Estimates, from a fitted model

For each compound: ML-estimated melting point [K]; ML-estimated formation enthalpy [eV/atom]; ML-estimated Young's modulus [GPa]; ML-estimated thermal conductivity [W/mK]; ML-estimated Debye temperature [K]
Dy9Li4Se9: 1907 -1.8 84 10.8 247
Sm6Zn23: 1207 -0.38 106 19.6 303
SbSeCl: 664 -0.56 29.1 1.10 165
In3Sn6Hg2S6F11: 801 -1.6 37.3 0.84 189
CeSiPb: 1525 -0.62 90 10.5 216
K3VS2F8: 655 -2.6 25.6 0.93 238
KSSeCl: 488 -1.0 18.9 0.85 169
EuZnSiS4: 1395 -1.4 62 1.50 283
Ge0.84Sn0.16Bi2Te4: 828 -0.23 48.5 0.71 155
RbCu: 567 0.15 11.1 25.0 119
Na3Cd3IF14: 870 -2.4 45.9 1.09 271
FeCo2Pt: 1698 -0.15 209 84 343
YbInNi4: 1449 -0.37 141 17.4 287
K2Ce [P6_3/mmc]: 559 0.10 6.3 13.0 106
Tb26Al9Ru8: 1235 -0.45 80 1.09 218
MgP2Sr2: 1592 -1.2 73 2.09 324
As4N3Cl11 [R3]: 288 -0.44 13.2 0.99 153
sodium lutetium fluoride (NaLuF4): 1223 -4.0 86 3.97 344
CaMg(GeO3)2: 1675 -2.6 154 5.4 519
Cu0.07Ag0.93I [F-43m]: 731 -0.32 17.5 0.262 106
TiCr: 1886 -0.04 126 33.2 410
AuI3Cl12: 356 -0.32 14.1 0.71 125
Cs1.81Rb0.19: 313 -0.10 2.07 15.3 42.0
TmBe13: 1907 -0.18 274 54 893
Rb3TbCl6: 1073 -2.4 19.8 0.86 163
Yb2Te17: 833 -0.34 38.3 7.5 143
Re3P7: 1933 -0.47 344 17.6 557
Co2Re4N2O21: 803 -1.3 44.3 1.83 250
As2Rh3SSe: 1263 -0.52 142 5.1 290
K3HoCl6: 1010 -2.4 22.0 1.23 197
TlCaF3: 1107 -3.2 62 1.38 263
NF5: 108 -0.68 9.9 1.50 170